Approximate values: calculated results with some random noise added.

Question: For Si on In's site next to a vacancy of In in bixbyite In2O3 (Ia-3) (remark: the host may rearrange around Si_In–v_In(+1)), what is the E$_b$ for E$_F$ at midgap (positive if bound) in approximate HSE06? Answer: 1.42 eV.
The predicted E$_b$ for $\mathrm{P_{Si}}^{+1}$ + $\mathrm{V_{Si}}^{-1}$ ⇌ ($\mathrm{P_{Si}}$–$\mathrm{V_{Si}}$)$^{0}$ (positive if bound) for substitutional phosphorus on the silicon site next to a silicon vacancy in zircon-type hafnium(IV) silicate (remark: P_Si–v_Si can rearrange into a lower defect; v_Si can rearrange into a lower defect), using approximate PBE0, is about 0.2 eV.
In approximate PBE0, the E$_b$ for $\mathrm{Zn_{Al}}^{-1}$ + $\mathrm{Cu_{i}}^{+2}$ ⇌ ($\mathrm{Zn_{Al}}$–$\mathrm{Cu_{i}}$)$^{+1}$ (positive if bound) associated with substitutional zinc on the aluminum site next to the copper interstitial in corundum (aluminum(III) oxide) (remark: Zn_Al–Cu_i can rearrange into a lower defect) is 1.11 eV.
The E$_b$ for $\mathrm{Na_{Ca}}^{-1}$ + $\mathrm{H_{i}}^{-1}$ ⇌ ($\mathrm{Na_{Ca}}$–$\mathrm{H_{i}}$)$^{-2}$ (positive if bound) obtained with approximate PBE0 for Na on Ca's site next to interstitial H in CaF2 (Fm-3m) is about -0.22 eV.
The E$_b$ for $\mathrm{Hf_{Al}}^{0}$ + $\mathrm{Si_{Al}}^{+1}$ ⇌ ($\mathrm{Hf_{Al}}$–$\mathrm{Si_{Al}}$)$^{+1}$ (positive if bound) obtained with approximate r2SCAN for substitutional hafnium on the aluminum site next to substitutional silicon on the aluminum site in aluminium nitride (AlN) is about 0.08 eV.
The predicted E$_b$ for $\mathrm{As_{Ga}}^{+1}$ + $\mathrm{V_{Ga}}^{-3}$ ⇌ ($\mathrm{As_{Ga}}$–$\mathrm{V_{Ga}}$)$^{-2}$ (positive if bound) for arsenic on the gallium site next to a gallium vacancy in gallium monoarsenide (GaAs) (remark: As_Ga–v_Ga can rearrange into a lower defect; v_Ga can rearrange into a lower defect), using approximate r2SCAN, is about 1.32 eV.
Evaluating the E$_b$ for $\mathrm{Mg_{Zr}}^{-2}$ + $\mathrm{Sr_{Zr}}^{-2}$ ⇌ ($\mathrm{Mg_{Zr}}$–$\mathrm{Sr_{Zr}}$)$^{-4}$ (positive if bound) for substitutional magnesium on the zirconium site next to substitutional strontium on the zirconium site in m-zirconium(IV) oxide with approximate HSE06 gives about -0.55 eV.
The approximate HSE06 result for the E$_b$ for $\mathrm{Mg_{Hf}}^{-2}$ + $\mathrm{Zr_{Hf}}^{0}$ ⇌ ($\mathrm{Mg_{Hf}}$–$\mathrm{Zr_{Hf}}$)$^{-2}$ (positive if bound) of substitutional magnesium on the hafnium site next to substitutional zirconium on the hafnium site in o-hafnium(IV) oxide (Pca2$_1$) is 0.30 eV.
The approximate HSE06 functional places the E$_b$ for $\mathrm{Mg_{B}}^{-1}$ + $\mathrm{O_{N}}^{+1}$ ⇌ ($\mathrm{Mg_{B}}$–$\mathrm{O_{N}}$)$^{0}$ (positive if bound) for substitutional magnesium on the boron site next to substitutional oxygen on the nitrogen site in h-boron nitride (P6$_3$/mmc) at about 3.4 eV.
The approximate HSE06 E$_b$ for $\mathrm{Cl_{Se}}^{0}$ + $\mathrm{Re_{W}}^{0}$ ⇌ ($\mathrm{Cl_{Se}}$–$\mathrm{Re_{W}}$)$^{0}$ (positive if bound) for substitutional chlorine on the selenium site next to substitutional rhenium on the tungsten site in 2H-tungsten(IV) selenide (remark: the donor level of Re_W is probably too deep) is about 1.1 eV.
